Formula, Symmetry, System, Theory, Remark, Result
ScZn11, #141, (101) surface, ML-RPBE, -, adsorption energy of O by RPBE -1.06 eV
Sb2OF8, #12, -, ML-r2SCAN+rVV10, without LO-TO splitting, top optical phonon 823 cm⁻¹
Te-doped Cu at 900 K, -, -, ML-DFT-r2SCAN, -, free energy of segregation to grain boundaries -0.91 eV
TlI(111) on top of ZnSe(110), -, -, ML-r2SCAN+rVV10 with HSE06 band edges, -, valence offset (film less substrate) -0.10 eV
Y15Bi16CrO48, #146, -, ML-DFT-r2SCAN, -, bulk modulus 71 GPa
SrLaTcAlO6, P63/mmc, -, ML-DFT-HSE06, -, predicted band gap 3.00 eV
YV2GaRuPtW2, #99, -, ML-DFT-r2SCAN, -, predicted band gap 0.00 eV
"In0.5625Ga0.4375P0.6875Sb0.3125/AlAs1−xPx (x = 0.625), coherently strained to (110)-oriented Ge", -, -, ML-HSE06 with spin–orbit coupling, this method failed a lab check, hole barrier from the first layer into the second 1.20 eV
Mg2AlTaN4, Pmn21, (100) surface, ML-r2SCAN+D4, -, surface energy 1.79 J/m²
monolayer TiS3 on TiTe2, -, -, ML-r2SCAN+rVV10 with HSE06 band edges, this method failed a lab check, electron barrier 0.41 eV
TiSb/AlGaN2(10-10) stack, -, -, ML-r2SCAN with HSE06 band edges, this method failed a lab check, electron barrier 1.18 eV
TaPd2/AlGaAs2(110) stack, -, -, ML-r2SCAN with HSE06 band edges, this method failed a lab check, electron barrier 0.87 eV
amorphous Ga37Sb13In11Se39, -, -, ML-r2SCAN with HSE06's shift, a learned potential made the glass; this method failed a lab check, predicted Tauc gap 0.77 eV
Na2Ag7Bi, #99, "neutral point defect V_Ag, under silver-rich conditions", ML-r2SCAN+rVV10, -, defect formation energy 0.31 eV
CuVO3, #148, point defect Vac_Cu, ML-r2SCAN with HSE06 band edges, further charges may be stable, transition level above valence band (0/-1) 0.08 eV
"AlAs1−xSbx (x = 0.5625)/In0.6875Al0.0625Ga0.25As0.75P0.25, coherently strained to (001)-oriented GaSb", -, -, ML-HSE06 with spin–orbit coupling, this method failed a lab check, hole barrier from the first layer into the second 0.01 eV